Values estimated by a neural network for possibly hypothetical materials.

Task: estimate the ML-HSE06 + spin-orbit coupling result for a ZnTe0.3125Se0.6875/AlSb0.1875As0.8125 heterostructure on InAs(001) (remark: this method failed a lab check).
Answer: valence band offset ΔEv (positive if lower in AlAs0.8125Sb0.1875) -0.28 eV

Task: estimate the ML-HSE result for NaVCl6 (R-3).
Answer: estimated bandgap energy 1.72 eV

Task: estimate the ML-r2SCANh result for KAsTeO6 (P312) (remark: without LO-TO splitting).
Answer: highest phonon wavenumber at q = 0 (without LO–TO splitting) 736 cm-1

Task: estimate the ML-r2SCAN+rVV10 with HSE06 band edges result for Br on S's site in PtS2 (P-3m1) (remark: further charges may be stable).
Answer: trap level Et − Ev (+/0) 0.87 eV

Q: What does ML-r2SCAN+rVV10 with HSE06 band edges give for Fm-3m K2PtCl6(111)/I4_1/a SrZnF4(112)?
A: The valence band offset ΔEv (positive if lower in SrZnF4) is 1.97 eV.

Task: estimate the ML-r²SCAN result for HfGeO4 (hafnium germanate) (Cmmm) (temperature: 300).
Answer: isotropic average of the lattice thermal conductivity tensor at 300 K without isotopic disorder (phonon Boltzmann equation, r2SCAN meta-GGA) 19.5 W/mK

Task: estimate the ML-r2SCAN with HSE06 band edges result for the α-Ga2O3(0001)/ScGa2 interface (remark: this method failed a lab check).
Answer: Schottky barrier height for electrons 0.07 eV

Q: What does ML-r2SCAN+rVV10 give for an AlH4PO8S(101) slab (P2_1) (from the bulk band edges)?
A: The ionisation energy is 8.48 eV.

Task: estimate the ML-r2SCAN+rVV10 result for a MoY4TeS4(10-17) slab (R3m).
Answer: surface energy 0.95 J m-2

Q: What does ML-r2SCAN with hybrid band edges give for the InSb–a-Si0.7Hf0.3O2 interface (remark: a learned potential made the glass; this method failed a lab check)?
A: The conduction band offset (Si0.7Hf0.3O2 relative to InSb) is 4.47 eV.

Q: What does ML-r²SCAN give for the (001) surface of Cu7CoW8O32 (P1)?
A: The ionisation energy is 6.98 eV.

Q: What does ML-r²SCAN give for ErAgTe2As4S4 (P3m1) (temperature: 300)?
A: The isotropic average of the lattice thermal conductivity tensor at 300 K without isotopic disorder (phonon Boltzmann equation, r2SCAN meta-GGA) is 0.86 W/mK.